Surrogate-model predictions

ML-estimated HSE06 run on hexagonal GaN, Na occupying one Ga site paired with As occupying one N site at nearest-neighbour distance finished: binding energy for As_N(0) + Na_Ga(0) → As_N–Na_Ga(0) = 1.5 eV
surrogate HSE06 run on 3C-SiC, V_Si defect and a single Lu atom replacing C side by side finished: Fermi-level-dependent binding energy at the valence band's top = 4.76 eV
surrogate HSE06 run on HfZrO4 (space group Pc), Mn substituting for Zr with substitutional S on the O site as its nearest neighbour, an ordered alloy finished: binding energy (positive if they attract) (Mn_Zr(+1) + S_O(+6) → Mn_Zr–S_O(+7)) = 1.23 eV
estimated HSE06 run on monoclinic HfO2, Lu occupying one Hf site directly beside the O interstitial finished: equilibrium binding energy at the host's own trapped hole's level = 0.55 eV
ML-HSE06 run on silicon, Li at an interstitial site paired with Na at an interstitial site at nearest-neighbour distance finished: binding energy (positive if they attract) (Fermi level at mid-gap) = -0.33 eV
surrogate HSE06 run on α-quartz SiO2, tin on the silicon site next to interstitial iron finished: association energy for Sn_Si(0) + Fe_i(+2) → Sn_Si–Fe_i(+2) = 0.35 eV
ML-estimated HSE06 run on theta-Al2O3, 1NN complex of Hf substituting for Al with the Ge_Al substitutional defect finished: fixed-charge binding energy (q = -1) = 0.91 eV